ScTa<sub>4</sub>C<sub>4</sub> (C2/m, monoclinic)
functional: ML-r2SCAN meta-GGA
Im ε<sub>inter</sub> at ħω = 1.25 eV: 23.2

TaV<sub>3</sub>Mn<sub>4</sub> (Pmmm, orthorhombic)
functional: ML-r2SCAN meta-GGA
Im ε<sub>inter</sub> at ħω = 1.25 eV: 23.0

Ba<sub>3</sub>Sc<sub>4</sub>Zn<sub>3</sub>Ag<sub>5</sub> (P-3m1, trigonal)
functional: ML-r2SCAN meta-GGA
Im ε<sub>inter</sub> at ħω = 1.25 eV: 23.4

Y2Be2Co3Cu2Pd3 (F-43m)
functional: ML-r2SCAN meta-GGA
Im ε<sub>inter</sub> at ħω = 1.25 eV: 34.4

Ti3PtTa (R-3c)
functional: ML-r2SCAN meta-GGA
Im ε<sub>inter</sub> at ħω = 1.25 eV: 40.8

ScYNiRh (F-43m, cubic)
functional: ML-r2SCAN meta-GGA
Im ε<sub>inter</sub> at ħω = 1.25 eV: 13.3

BaY<sub>4</sub>Ca<sub>2</sub> (R-3m, rhombohedral)
functional: ML-r2SCAN meta-GGA
Im ε<sub>inter</sub> at ħω = 1.25 eV: 24.6

V2Co3Al (Cmmm)
functional: ML-r2SCAN meta-GGA
Im ε<sub>inter</sub> at ħω = 1.25 eV: 20.4

Sr<sub>11</sub>Mg<sub>17</sub>Ag<sub>29</sub>Sb<sub>7</sub> (Cm, monoclinic)
functional: ML-r2SCAN meta-GGA
Im ε<sub>inter</sub> at ħω = 1.25 eV: 27.6

Sc<sub>6</sub>Ag<sub>5</sub> (Immm, orthorhombic)
functional: ML-r2SCAN meta-GGA
Im ε<sub>inter</sub> at ħω = 1.25 eV: 15.5

Sc<sub>2</sub>Zn<sub>3</sub>In<sub>2</sub> (C2/m, monoclinic)
functional: ML-r2SCAN meta-GGA
Im ε<sub>inter</sub> at ħω = 1.25 eV: 26.5

CaCu<sub>6</sub>Au<sub>2</sub> (P6<sub>3</sub>/mmc, hexagonal)
functional: ML-r2SCAN meta-GGA
Im ε<sub>inter</sub> at ħω = 1.25 eV: 19.7

U<sub>3</sub>CrSb<sub>5</sub> (P6<sub>3</sub>/mcm, hexagonal)
functional: ML-r2SCAN meta-GGA
Im ε<sub>inter</sub> at ħω = 1.25 eV: 22.6

PbMgAu<sub>2</sub>Zn<sub>2</sub> (P-3m1, trigonal)
functional: ML-r2SCAN meta-GGA
Im ε<sub>inter</sub> at ħω = 1.25 eV: 31.8

Zr3Ga2H (P2/c)
functional: ML-r2SCAN meta-GGA
Im ε<sub>inter</sub> at ħω = 1.25 eV: 22.8

YbSi<sub>2</sub>In (P4/mbm, tetragonal)
functional: ML-r2SCAN meta-GGA
Im ε<sub>inter</sub> at ħω = 1.25 eV: 29.7

Nb<sub>4</sub>InC<sub>3</sub> (P6<sub>3</sub>/mmc, hexagonal)
functional: ML-r2SCAN meta-GGA
Im ε<sub>inter</sub> at ħω = 1.25 eV: 23.3

Ba<sub>3</sub>Sr<sub>3</sub>Ca<sub>2</sub>Zn<sub>2</sub>Cu<sub>2</sub> (Pmn2<sub>1</sub>, orthorhombic)
functional: ML-r2SCAN meta-GGA
Im ε<sub>inter</sub> at ħω = 1.25 eV: 22.4

Co<sub>4</sub>RhIr (Immm, orthorhombic)
functional: ML-r2SCAN meta-GGA
Im ε<sub>inter</sub> at ħω = 1.25 eV: 42.0

Sr<sub>3</sub>Ho<sub>3</sub>In<sub>2</sub>Ag<sub>2</sub>Sn<sub>3</sub>Ir (P4<sub>2</sub>/nnm, tetragonal)
functional: ML-r2SCAN meta-GGA
Im ε<sub>inter</sub> at ħω = 1.25 eV: 20.6

LaPtAgCo<sub>2</sub> (P4/nmm, tetragonal)
functional: ML-r2SCAN meta-GGA
Im ε<sub>inter</sub> at ħω = 1.25 eV: 29.3

Tb<sub>4</sub>PtZn<sub>3</sub> (P4/mmm, tetragonal)
functional: ML-r2SCAN meta-GGA
Im ε<sub>inter</sub> at ħω = 1.25 eV: 21.9

Ni<sub>2</sub>Ir<sub>11</sub>Pt<sub>5</sub> (R3, rhombohedral)
functional: ML-r2SCAN meta-GGA
Im ε<sub>inter</sub> at ħω = 1.25 eV: 64

Mg3Ni2Ge3 (Cmcm)
functional: ML-r2SCAN meta-GGA
Im ε<sub>inter</sub> at ħω = 1.25 eV: 22.2

WNi<sub>4</sub>Pt<sub>4</sub> (I4/mmm, tetragonal)
functional: ML-r2SCAN meta-GGA
Im ε<sub>inter</sub> at ħω = 1.25 eV: 53.3

VPtMo<sub>14</sub> (Cmmm, orthorhombic)
functional: ML-r2SCAN meta-GGA
Im ε<sub>inter</sub> at ħω = 1.25 eV: 44.8

Ca3La3Zn4Ni8 (Fmmm)
functional: ML-r2SCAN meta-GGA
Im ε<sub>inter</sub> at ħω = 1.25 eV: 28.1

FeCu<sub>18</sub>Mo<sub>3</sub>Pd<sub>4</sub> (P4/mmm, tetragonal)
functional: ML-r2SCAN meta-GGA
Im ε<sub>inter</sub> at ħω = 1.25 eV: 44.0

YNi<sub>6</sub>Zn<sub>5</sub> (Cmmm, orthorhombic)
functional: ML-r2SCAN meta-GGA
Im ε<sub>inter</sub> at ħω = 1.25 eV: 30.8

La<sub>4</sub>Zn<sub>2</sub>Au<sub>5</sub> (Imm2, orthorhombic)
functional: ML-r2SCAN meta-GGA
Im ε<sub>inter</sub> at ħω = 1.25 eV: 28.5

Ca<sub>2</sub>MgIn (Cmcm, orthorhombic)
functional: ML-r2SCAN meta-GGA
Im ε<sub>inter</sub> at ħω = 1.25 eV: 31.4

RhPtAgIn (F-43m, cubic)
functional: ML-r2SCAN meta-GGA
Im ε<sub>inter</sub> at ħω = 1.25 eV: 27.0